crystal & functional & remark & work of separation [J m-2] \\
\hline
CuZn(110) on TaB(111) (CrB structure) & ML-r²SCAN+rVV10 & this method failed a lab check & 3.46 \\
Mo-terminated Mo2B(001) (CuAl2 structure) covered by Sb(0001) & ML-r²SCAN+rVV10 & this method failed a lab check & 2.26 \\
Nb2O5(100) (B-type pentoxide structure) covered by Y(0001) & ML-r²SCAN+rVV10 & this method failed a lab check & 4.03 \\
Au(111) on YOF(0001) (rhombohedral oxyfluoride structure) & ML-r²SCAN+rVV10 & this method failed a lab check & 0.44 \\
InTaO4(010) (wolframite structure) covered by Al(111) & ML-r²SCAN+rVV10 & this method failed a lab check & 1.60 \\
Rh(111) on Li2SiO3(100) (lithium metasilicate structure) & ML-r²SCAN+rVV10 & this method failed a lab check & 0.64 \\
Sr-terminated SrMoO3(001) (cubic perovskite structure) covered by Ir(111) & ML-r²SCAN+rVV10 & this method failed a lab check & 1.66 \\
VN(001) (rock salt structure) covered by Zn(0001) & ML-r²SCAN+rVV10 & this method failed a lab check & 1.05 \\